Approximate values from a learned model for possibly hypothetical materials:

Within ML-r²SCAN+rVV10 with HSE06 band edges, an O-on-Ba antisite (O_Ba) in Ba4SeO3 (R3m) (remark: further charges may be stable) is found to have a charge-state transition level (0/-) referenced to the VBM of 1.15 eV.
Within ML-r²SCAN+rVV10 with HSE06 band edges, NiAl(110) on Sr-ended SrHfO3(101) (orthorhombic perovskite structure) is found to have an n-type barrier height of 1.92 eV.
the TaRuSb(110)/BaF2(110) interface, lattice match 2 was studied in ML-r²SCAN+rVV10 (remark: this method failed a lab check), where its separation work equals 0.96 J m⁻².
Within ML-r²SCAN+rVV10 with HSE06 band edges, the HfSi(210)/Ba3In2O6(001) interface (remark: this method failed a lab check) is found to have an n-type barrier height of -0.36 eV.